crystal, space group, system, theory, remark, result
a-H35O37Al28 (mass density 1.573 g cm⁻³), -, -, ML-r2SCAN+rVV10, a learned potential made the glass, formation energy E_f -1.98 eV atom⁻¹
Ba3(ScO3)P, P63/mmc, "O on P's site, in the growth that favours it most", ML-r2SCAN with HSE06 band edges, further charges may be stable, defect formation enthalpy with the Fermi energy at midgap 1.26 eV
film of PrPt2(111) [Fd-3m] on MoSe2(0001) [P63/mmc], -, -, ML-r2SCAN+rVV10, this method failed a lab check, work per unit area to separate the interface into two free surfaces 1.25 J m-2
GaSb channel with an Y0.9Ti0.1O0.94N0.4 dielectric, -, -, ML-r2SCAN with hybrid band edges, a learned potential made the glass; this method failed a lab check, conduction-edge offset (insulator relative to the semiconductor) 1.59 eV
K9Sr3GdZn6B2O18, P21/c, -, ML-r²SCAN, -, estimated band gap 2.80 eV
GdVSb6O13, P21/m, -, ML-r²SCAN, -, rigidity modulus 24.6 GPa
RbInSiO4, P31c, (10-10) surface, ML-r²SCAN, -, ionization energy 5.26 eV
NbCuSi, Pnma, -, ML-r²SCAN, -, bulk modulus K 196 GPa